Output of a DFT surrogate for materials that may not exist

Compound	Space group	System	Method	Remark	Result
KYP4O12	P2_1, No. 4	(001) surface, from the bulk band edges	ML-DFT (r2SCAN)	-	ionization potential 8.34 eV
Pt (100)/single-layer GeSe junction	-	-	ML-r2SCAN+rVV10	-	unrelaxed work of separation 3.01 J/m²
Ga2SiS	I-42d, No. 122	Cr_Ga defect	ML-r2SCAN with HSE06 band edges	further charges may be stable	transition level above valence band (+1/0) 0.41 eV
amorphous Zn58Ge25N17 oxide	-	-	ML-r2SCAN with HSE06's shift	a learned potential made the glass; this method failed a lab check	estimated Tauc gap 3.42 eV
CaBeZnGe3As6	P222_1, No. 17	-	ML-DFT (r2SCAN)	-	static permittivity 17.2
V4P2C	Pbam, No. 55	-	ML-DFT (r2SCAN)	-	plasma frequency 2.72 eV
ZrSi2 (001) (C49 type)/Os (0001) interface	-	-	ML-r2SCAN+rVV10	this method failed a lab check	work of separation 4.34 J/m²
CaF2 (110)/Bi2TeO6 (010) interface	-	-	ML-r2SCAN+rVV10 with HSE06 band edges	-	valence offset (film less substrate) -2.51 eV